Machine-learning estimates, not calculations

Calculations on TmTl(110) (Pm-3m) on an AlB2(0001) (P6/mmm) substrate with estimated r2SCAN+rVV10 yield a work of separation of 2.79 J/m².

Calculations on P63/mmc Re(0001) on Pnnm FeAs2(010) with estimated r2SCAN+rVV10 (remark: this method failed a lab check: work of separation) yield a work of separation of 2.63 J/m².

With estimated r2SCAN+rVV10, we obtain for FeRh(100) (Pm-3m) on a NdMg2(100) (Fd-3m) substrate a work of separation of 3.15 J/m².

Calculations on LaPt2(111) (Fd-3m) on a PbSb2O6(11-20) (P-31m) substrate with estimated r2SCAN+rVV10 (remark: this method failed a lab check: work of separation) yield a work of separation of 3.59 J/m².

Calculations on Cu3Au(111) deposited on wolframite-structured InTaO4(010) with estimated r2SCAN+rVV10 (remark: this method failed a lab check: a work of adhesion's change between two substrates) yield a work of separation of 1.37 J/m².

Calculations on P63/mmc PtSb(10-10) on Pmc21 ScAlN2(110) [wurtzite (10-10)] with estimated r2SCAN+rVV10 (remark: this method failed a lab check: work of separation) yield a work of separation of 1.19 J/m².

With estimated r2SCAN+rVV10, we obtain for Rb3AuO(110) (Pm-3m) on a LaAlO3(11-20) (R-3c) substrate a work of separation of 0.47 J/m².

Calculations on RbNdSe2(10-14) (R-3m) on a CsBr(110) (Pm-3m) substrate with estimated r2SCAN+rVV10 yield a work of separation of 0.36 J/m².

Calculations on GeSe(100) (Pnma) on a MgSe(100) (Fm-3m) substrate with estimated r2SCAN+rVV10 yield a work of separation of 0.35 J/m².

Calculations on R-3m Bi2Se3(0001) on Cmc21 Cs2Se3(110) with estimated r2SCAN+rVV10 yield a work of separation of 0.26 J/m².

With estimated r2SCAN+rVV10, we obtain for ZrN(100) (Fm-3m) on a MgTe(10-10) (P63mc) substrate (remark: this method failed a lab check: work of separation) a work of separation of 0.72 J/m².

With estimated r2SCAN+rVV10, we obtain for TiSi(001) (Pnma) on a V2O5(001) (P21/m) substrate (remark: this method failed a lab check: work of separation) a work of separation of 2.52 J/m².

Calculations on Pm-3m ZrRu(100) on I-42m Ag2BaGeS4(001) with estimated r2SCAN+rVV10 (remark: this method failed a lab check: work of separation) yield a work of separation of 2.53 J/m².

Calculations on ThSiO4(100) (I41/amd) on a GeS(100) (Pnma) substrate with estimated r2SCAN+rVV10 yield a work of separation of 0.51 J/m².

Calculations on TiTc(110) (Pm-3m) on a Hf3Te2(001) (I4/mmm) substrate with estimated r2SCAN+rVV10 yield a work of separation of 1.59 J/m².

Calculations on I4/mmm In(110) on P63/mmc Mg(10-10) with estimated r2SCAN+rVV10 yield a work of separation of 1.21 J/m².

Calculations on GaF3(01-12) (R-3c) on a HfO2(001) (Pbca) substrate with estimated r2SCAN+rVV10 yield a work of separation of 1.03 J/m².

Calculations on Zr2Si(001) (I4/mcm) on a CuCrO2(1-102) (R-3m) substrate with estimated r2SCAN+rVV10 (remark: this method failed a lab check: work of separation) yield a work of separation of 2.77 J/m².

With estimated r2SCAN+rVV10, we obtain for Cu3TaS4(110) (P-43m) on a SiC2N4(110) (Pn-3m) substrate a work of separation of 0.32 J/m².

With estimated r2SCAN+rVV10, we obtain for La(111) deposited on ζ-Fe2N-structured Mo2C(101) (remark: this method has passed no lab check, and failed one on pairs that react) a work of separation of 3.22 J/m².

Calculations on CuAl(10-1) (C2/m) on a MnPt(001) (P4/mmm) substrate with estimated r2SCAN+rVV10 yield a work of separation of 3.36 J/m².

With estimated r2SCAN+rVV10, we obtain for CuPd(110) deposited on tugarinovite-structured MoO2(100) (remark: this method has passed no lab check, and failed one on pairs that react) a work of separation of 1.63 J/m².

With estimated r2SCAN+rVV10, we obtain for Cu(110) (Fm-3m) on a TaN(10-10) (P-6m2) substrate a work of separation of 2.01 J/m².

Calculations on AuSn(0001) (P63/mmc) on a PtSe2(0001) (P-3m1) substrate with estimated r2SCAN+rVV10 yield a work of separation of 0.77 J/m².

With estimated r2SCAN+rVV10, we obtain for Im-3m Li(100) on P6/mmm SrAg5(0001) a work of separation of 1.66 J/m².

Calculations on PtGe2(110) (Pnnm) on a Ge3N4(10-10) (P31c) substrate with estimated r2SCAN+rVV10 (remark: this method failed a lab check: work of separation) yield a work of separation of 2.98 J/m².

With estimated r2SCAN+rVV10, we obtain for SrF2(110) (Fm-3m) on a CsPbBr3(110) (Pm-3m) substrate a work of separation of 0.38 J/m².

Calculations on La10Si8O3(10-10) (P6/mmm) on a Th(100) (Fm-3m) substrate with estimated r2SCAN+rVV10 yield a work of separation of 1.94 J/m².

Calculations on P-6m2 MoC(10-10) on R-3m Bi3Se4(0001) with estimated r2SCAN+rVV10 yield a work of separation of 0.92 J/m².

Calculations on Pt6Si5(001) (P21/m) on a MgTe2O5(010) (Pbcn) substrate with estimated r2SCAN+rVV10 (remark: this method failed a lab check: work of separation) yield a work of separation of 1.25 J/m².

With estimated r2SCAN+rVV10, we obtain for Zn(10-10) (P63/mmc) on a BaAgSb(10-10) (P63/mmc) substrate (remark: this method failed a lab check: work of separation) a work of separation of 1 J/m².

Calculations on HfC(100) (Fm-3m) on a CdP2(100) (Pna21) substrate with estimated r2SCAN+rVV10 (remark: this method failed a lab check: work of separation) yield a work of separation of 0.95 J/m².